Compound, Method, Remark, Interface separation energy [J m⁻²]
orthorhombic AuSn4(010) grown on B2 HoHg(110), ML-r2SCAN+rVV10, this method failed a lab check, 1.81
monoclinic La2SiO5(100) grown on tetragonal TlSe(110), ML-r2SCAN+rVV10, this method failed a lab check, 0.58
"face-centered cubic Au(111) grown on rhombohedral MgPdF6(11-20), fit 3", ML-r2SCAN+rVV10, this method failed a lab check, 0.71
α-Co2Si(001) grown on cubic Xe(110), ML-r2SCAN+rVV10, this method failed a lab check, 0.21
tetragonal Sn(110) grown on orthorhombic SrGd2O4(001), ML-r2SCAN+rVV10, this method failed a lab check, 0.81
P63/mmc Zn(0001) on I-42m Cu2CdSnTe4(101), ML-r2SCAN+rVV10, this method failed a lab check, 0.68
orthorhombic Ca2SnO4(101) grown on TiO2(110) (P4_2/mnm), ML-r2SCAN+rVV10, this method failed a lab check, 1.26
cubic Pd3Sn(110) grown on monoclinic Nb2O5(100), ML-r2SCAN+rVV10, this method failed a lab check, 1.21
cubic PbSe(100) grown on orthorhombic Ag2GeO3(011), ML-r2SCAN+rVV10, this method failed a lab check, 1.13
cubic NiAl(111) grown on cubic Cs2SnCl6(110), ML-r2SCAN+rVV10, this method failed a lab check, 0.84
"face-centered cubic Pb(100) grown on cubic LuRh2(100), fit 3", ML-r2SCAN+rVV10, this method failed a lab check, 2.54
cubic InSb(110) grown on t-HfO2(100), ML-r2SCAN+rVV10, this method failed a lab check, 0.58
cubic TiC(100) grown on tetragonal YB4(100), ML-r2SCAN+rVV10, this method failed a lab check, 1.94
D8m V5Si3(100) grown on α-Tl(10-11), ML-r2SCAN+rVV10, this method failed a lab check, 2.22
tetragonal HgCdTe2(100) [zincblende (110)] grown on tetragonal Bi2O2Se(101), ML-r2SCAN+rVV10, this method failed a lab check, 0.36
orthorhombic BaSiN2(010) grown on monoclinic Bi2In4S9(100), ML-r2SCAN+rVV10, this method failed a lab check, 0.45
P42/mnm GeO2(100) on Fd-3m MgAl2O4(100), ML-r2SCAN+rVV10, this method failed a lab check, 2.21
tetragonal YSi2(001) grown on rhombohedral Sb2Te3(0001), ML-r2SCAN+rVV10, this method failed a lab check, 0.45
Cm ScAl3N4(010) [wurtzite (11-20)] on Pnma GdAlO3(100), ML-r2SCAN+rVV10, this method failed a lab check, 2.24
"orthorhombic Sb2Se3(100) grown on cubic PbSe(110), fit 2", ML-r2SCAN+rVV10, this method failed a lab check, 0.34
"Pnma Co2Si(001) on P3121 GeO2(10-10), fit 3", ML-r2SCAN+rVV10, this method failed a lab check, 2.54
cubic SiGe(110) grown on trigonal SrGeTeO6(0001), ML-r2SCAN+rVV10, this method failed a lab check, 0.24
stannite-type Ag2ZnSnS4(001) grown on cubic CdTe(100), ML-r2SCAN+rVV10, this method failed a lab check, 0.77
C2/m Nb2Se(001) on F-43m VFeSb(110), ML-r2SCAN+rVV10, this method failed a lab check, 1.77